These calculated values have been blurred a little, so none is exact

Calculations on C diffusing interstitially in corundum aluminum(III) oxide (net charge +4) with approximate DFT-r2SCAN (remark: r2SCAN's barrier changed by +0.65 eV from the smaller supercell to the larger, so it may not be converged in the cell's size) yield a 3D migration energy barrier Em of 3.73 eV.
With approximate DFT-HSE06, we obtain for the Sc_{Si}–Oᵢ center in 4H-carborundum a (3-/-) defect level below the bottom of the conduction band of 0.27 eV.
Calculations on the Si_{Hf}–V_{O} center in monoclinic hafnium(IV) oxide [P2₁/c] with approximate DFT-HSE06 yield an Eb for neutral defects (energy released on pairing) of 0.68 eV.
Calculations on the Al_{Hf}–Ga_{Hf} center in ordered Hf₀.₅Zr₀.₅O₂ [Pc] (ordered arrangement of the alloy atoms) with approximate DFT-HSE06 (remark: the host may rearrange around Al_Hf–Ga_Hf(0)) yield an Eb for Al_{Hf}⁰ + Ga_{Hf}⁰ -> (Al_{Hf}–Ga_{Hf})⁰ (energy released on pairing) of 1.83 eV.
With approximate DFT-HSE06, we obtain for the C_{Si}–C_{Si} center in c-elemental silicon an Eb for C_{Si}⁰ + C_{Si}⁰ + 2 e⁻ -> (C_{Si}–C_{Si})²⁻ (energy released on pairing) of -0.78 eV.
Calculations on the V_{N}–Hᵢ center in wurtzite gallium mononitride with approximate DFT-HSE06 yield an Eb for neutral defects (energy released on pairing) of 2.42 eV.
Calculations on the N–vacancy pair moving on the O sublattice in β-gallium sesquioxide (singly negative) with approximate DFT-r2SCAN yield a migration barrier height along [0 1 0] of 4.15 eV.
With approximate DFT-HSE06, we obtain for the Ca_{Zr}–Sr_{Zr} center in monoclinic zirconium(IV) oxide (remark: the host may rearrange around Ca_Zr–Sr_Zr(-2)) a (4-/2-) defect level above the top of the valence band of 2.02 eV.